Surrogate-model predictions

Q: What does estimated r²SCAN+rVV10 give for rhombohedral RbNdS2(10-14) covered by CsCl-type NdCd(110) (remark: this method failed a lab check: work of separation)?
A: The interface separation energy is 0.81 J/m2.

Task: estimate the estimated r²SCAN+rVV10 result for cubic TmAu(110) covered by fcc platinum(100).
Answer: interface separation energy 4.6 J/m2

Task: estimate the estimated r²SCAN+rVV10 result for zircon-type calcium chromate (110) covered by cubic cobalt monosilicide (111) (remark: this method failed a lab check: work of separation).
Answer: interface separation energy 1.48 J/m2

Task: estimate the estimated r²SCAN+rVV10 result for hexagonal aluminum nitride (0001)B covered by orthorhombic Na2PtO2(011).
Answer: interface separation energy 2.21 J/m2

Q: What does estimated r²SCAN+rVV10 give for cubic aluminum phosphide (110) covered by tetragonal Bi2OS2(001)?
A: The interface separation energy is 0.78 J/m2.

Task: estimate the estimated r²SCAN+rVV10 result for Pm-3m HoMg(100) on F-43m CdS(110) (remark: this method failed a lab check: work of separation).
Answer: interface separation energy 2.34 J/m2

Q: What does estimated r²SCAN+rVV10 give for ferroelectric orthorhombic zirconia(100) covered by orthorhombic diniobium carbide (100) (remark: this method failed a lab check: work of separation)?
A: The interface separation energy is 2.16 J/m2.

Task: estimate the estimated r²SCAN+rVV10 result for monoclinic HZO(001) [ferroelectric hafnia (100)] covered by cubic barium telluride (100).
Answer: interface separation energy 0.89 J/m2

Q: What does estimated r²SCAN+rVV10 give for cubic cadmium telluride (110) covered by orthorhombic ruthenium diboride (110) (remark: this method failed a lab check: work of separation)?
A: The interface separation energy is 1.08 J/m2.

Task: estimate the estimated r²SCAN+rVV10 result for P4/nmm AgLaOS(001) on Pna21 BiInO3(010).
Answer: interface separation energy 1 J/m2

Q: What does estimated r²SCAN+rVV10 give for Heusler Co2FeSi(111) covered by cubic scandium dodecaboride (111)?
A: The interface separation energy is 5.62 J/m2.

Q: What does estimated r²SCAN+rVV10 give for tetragonal platinum(II) sulfide (110) covered by TiSi2-type RuAl2(111)?
A: The interface separation energy is 2.64 J/m2.

Q: What does estimated r²SCAN+rVV10 give for half-Heusler TmNiSb(110) covered by hexagonal niobium gallium carbide (10-10) (remark: this method failed a lab check: work of separation)?
A: The interface separation energy is 1.92 J/m2.

Task: estimate the estimated r²SCAN+rVV10 result for aragonite-type lanthanum borate (101) covered by rock-salt neodymium antimonide (100) (remark: this method failed a lab check: work of separation).
Answer: interface separation energy 0.66 J/m2

Q: What does estimated r²SCAN+rVV10 give for P42/nmc HfO2(001) on P4/mmm K2PdCl4(001)?
A: The interface separation energy is 0.24 J/m2.

Task: estimate the estimated r²SCAN+rVV10 result for ruthenium dioxide (101) (rutile structure) with a lead(111) overlayer (remark: this method has passed no lab check, and failed one on pairs that react).
Answer: work of interfacial separation per unit area 1.1 J/m2